Approximate values from a learned model (not calculations):

compound, symmetry, system, functional, remark, result
Ba2SrAl2As4, C2/m, Mo substituting for As (Mo_As), ML-hybrid DFT (HSE06), further charges may be stable, transition level ε(+1/0) measured from the VBM 0.29 eV
NdInBi2, C222_1, -, ML-r2SCAN+rVV10, 4f levels left out, predicted band gap Eg 0.00 eV
IrSbSi22O48, C2/m, (110) surface, ML-r2SCAN+rVV10, -, ionization potential 5.99 eV
GaAs(100) contacted by ScFe2, -, -, ML-r2SCAN with HSE06 band edges, this method failed a lab check, Schottky barrier height for electrons 0.37 eV
Fm-3m LiF(100) on I-42d AgAlTe2(101), -, -, ML-r2SCAN+rVV10 with HSE06 band edges, -, valence-band edge of the film above that of the substrate -5.28 eV
carborundum, P6_3mc, Cl substituting for C (Cl_C), ML-DFT (r2SCAN), further charges may be stable, transition level ε(0/-1) measured from the VBM 2.77 eV
BaYAgTeSe2, Cmcm, -, ML-r2SCAN+rVV10, -, average electron effective mass 0.74 m₀
CsTlO2(11-21), P6_3/mmc, -, ML-DFT (r2SCAN), -, ionization potential 3.79 eV
ZrVZn6, C2/m, -, ML-DFT (r2SCAN), -, Drude plasma energy ħΩ_p 2.80 eV
Pm-3m RbCaF3(100) on F-43m InSb(110), -, -, ML-r2SCAN+rVV10 with HSE06 band edges, -, valence-band edge of the film above that of the substrate -5.20 eV
Sr2MnO4, I4/mmm, (101) surface, an ML model of the study of adsorption in HSE06+D4 (starting from r2SCAN+rVV10's structures), -, HSE06-D4 adsorption energy of CO -1.12 eV
Hf2V2O9, C2/m, -, ML-r2SCAN+U, -, hole eff. mass 4.6 m₀